Read every value below as a machine-learned estimate of what the stated method would give, not as a calculation or measurement. Some random noise has been added.

For the vacancy-Sb pair (Va_Si–Sb_Ge) in zinc-blende Si₀.₅Ge₀.₅ (alloy in an ordered configuration), ML-estimated HSE06 gives the binding energy of the complex (neutral pair from neutral constituents, energy cost of separating the pair) as 1.9 eV.
When a single carbon interstitial bound to a vacancy decorated with four Zn on adjacent substitutional sites in α-Ge is treated with ML-estimated HSE06, the capture energy (drop in energy on adding one neutral interstitial to the neutral cluster) is 3.11 eV.
The binding energy (positive if they attract) (between neutral defects) obtained with ML-estimated HSE06 for a vacancy of As next to Ni on B's site in cubic BAs (F-43m) is 3.2 eV.
Density functional theory with ML-estimated HSE06 puts the binding energy (positive if they attract) (between neutral defects) for the (C_Cu + Ag_i) complex in cuprite Cu2O at 1.68 eV.
This section concerns a Pt–In defect pair (Pt_i–In_La) in rhombohedral AlLaO3, whose pairing energy (neutral defects, energy released on pairing) in ML-estimated HSE06 is 2.85 eV.
For a system consisting of CuAu(101) bonded to rock salt-type TaN(110) with phosphorus at a coverage of 0.92 ML in between (remark: this method has passed no lab check, and failed one on pairs that react), the ML-estimated r2SCAN+rVV10 work of separation after relaxation is about 1.4 J m⁻².
Our ML-estimated r2SCAN+rVV10 estimate of the relaxed interfacial work of separation for BaO-ended BaZrO₃(001) coated with Ru(0001), with chlorine at a coverage of 0.12 ML at the boundary (remark: this method failed a lab check: a work of adhesion's change between two substrates) is 0.6 J m⁻².
In ML-estimated HSE06, the binding energy (positive if they attract) (between neutral defects) associated with the Zrᵢ–Li_Si pair in diamond cubic Si (No. 227) is 2.5 eV.
Turning to one niobium atom in an interstitial position in the interfacial region of ScGe/Si(110) (remark: an idealized interface), the ML-estimated r2SCAN interface segregation energy (lowest-energy interface site minus semiconductor bulk site) amounts to -2.8 eV.
The predicted energy of segregation (dopant at the optimal interface site minus dopant in the semiconductor) for the Cr_i defect at the interface that Ge(110) forms with V₃Ge (remark: an idealized interface), using ML-estimated r2SCAN, is -3.7 eV.
For a lithium substitutional on germanium adjacent to an arsenic substitutional on germanium in zinc-blende SiGe (atomically ordered alloy), the binding energy for neutral defects (positive means attraction) at the ML-estimated HSE06 level of theory is 1.5 eV.
The table lists the ML-estimated HSE06 interstitial binding energy (relative to the existing neutral cluster and a distant neutral interstitial, positive if bound) for an interstitial zirconium atom trapped by the dopant-decorated vacancy P3V in diamond-cubic germanium as about 3.5 eV.
